Output of a DFT surrogate for materials that may not exist (not first-principles results)

crystal, space group, case, method, result
In₄AsPSe₃, "Pm, No. 6", temperature: 300, ML-r2SCAN+rVV10, "lattice contribution to the thermal conductivity at room temperature (directional average, single isotope per element, r2SCAN + BTE) 4.1 W/m-K"
Mg₇PtSi₄O₁₆, "P1̄, No. 2", temp. 300 K, ML-r2SCAN+U, lattice thermal conductivity without isotope scattering 7.5 W/m-K
Na3Ir2OsF15, Fmm2, at 300 K, ML-r2SCAN meta-GGA, lattice thermal conductivity without isotope scattering 1.01 W/m-K
AgTiNbO₅, "Pnma, No. 62", temp. 300 K, ML-r2SCAN meta-GGA, lattice thermal conductivity without isotope scattering 1.67 W/m-K
Sr₅NbAsO₇, "P2₁, No. 4", temp. 300 K, ML-r2SCAN+U, lattice thermal conductivity without isotope scattering 1.57 W/m-K
Ba₂BiAlS₅, "Cmc2₁, No. 36", -, ML-r2SCAN meta-GGA, "lattice contribution to the thermal conductivity at room temperature (directional average, single isotope per element, r2SCAN + BTE) 1.50 W/m-K"
Sr2Cu2TiS5, C2/m, at 300 K, ML-r2SCAN meta-GGA, lattice thermal conductivity without isotope scattering 1.64 W/m-K
Zn₃BeS₄, "R3m, No. 160", temp. 300 K, ML-r2SCAN+rVV10, lattice thermal conductivity without isotope scattering 20.5 W/m-K
Zn₆Cd₄Se₆SO₃, "Cc, No. 9", temp. 300 K, ML-r2SCAN+rVV10, lattice thermal conductivity without isotope scattering 3.3 W/m-K
SrCaSn₂S₄, "P2₁, No. 4", temp. 300 K, ML-r2SCAN+rVV10, lattice thermal conductivity without isotope scattering 1.46 W/m-K
ZnGa2O4, Fd-3m, -, ML-r2SCAN meta-GGA, "lattice contribution to the thermal conductivity at room temperature (directional average, single isotope per element, r2SCAN + BTE) 23.6 W/m-K"
InSbO4, P21/c, at 300 K, ML-r2SCAN meta-GGA, lattice thermal conductivity without isotope scattering 19.8 W/m-K
MgSb₂, "I4₁22, No. 98", temperature: 300, ML-r2SCAN meta-GGA, "lattice contribution to the thermal conductivity at room temperature (directional average, single isotope per element, r2SCAN + BTE) 3.5 W/m-K"
SrCa₃La₂Sb₂O₁₂, "P1, No. 1", -, ML-r2SCAN meta-GGA, "lattice contribution to the thermal conductivity at room temperature (directional average, single isotope per element, r2SCAN + BTE) 2.23 W/m-K"
RbGe₂H₄, "C2, No. 5", temp. 300 K, ML-r2SCAN+rVV10, lattice thermal conductivity without isotope scattering 0.88 W/m-K
Ba₃SrCa₂Mo₂O₁₂, "P1, No. 1", temp. 300 K, ML-r2SCAN meta-GGA, lattice thermal conductivity without isotope scattering 1.12 W/m-K
Ca₅OSe₄, "Immm, No. 71", temp. 300 K, ML-r2SCAN+rVV10, lattice thermal conductivity without isotope scattering 6.0 W/m-K
BiYO3, Immm, -, ML-r2SCAN meta-GGA, "lattice contribution to the thermal conductivity at room temperature (directional average, single isotope per element, r2SCAN + BTE) 3.7 W/m-K"
NaGaTeSe, "Cc, No. 9", -, ML-r2SCAN+rVV10, "lattice contribution to the thermal conductivity at room temperature (directional average, single isotope per element, r2SCAN + BTE) 0.98 W/m-K"
Nb₂Ir₂InSb, "I4̄2d, No. 122", temp. 300 K, ML-r2SCAN meta-GGA, lattice thermal conductivity without isotope scattering 16.1 W/m-K
GeS₂, "I4̄2d, No. 122", -, ML-r2SCAN meta-GGA, "lattice contribution to the thermal conductivity at room temperature (directional average, single isotope per element, r2SCAN + BTE) 7.3 W/m-K"
Tl₃Ga₉Te₃P₄S₉, "P1̄, No. 2", temp. 300 K, ML-r2SCAN+rVV10, lattice thermal conductivity without isotope scattering 0.87 W/m-K
Cu₂Nb₄O₁₁, "C2/c, No. 15", temp. 300 K, ML-r2SCAN+U, lattice thermal conductivity without isotope scattering 1.46 W/m-K
LiSbO3, R-3, -, ML-r2SCAN+rVV10, "lattice contribution to the thermal conductivity at room temperature (directional average, single isotope per element, r2SCAN + BTE) 8.7 W/m-K"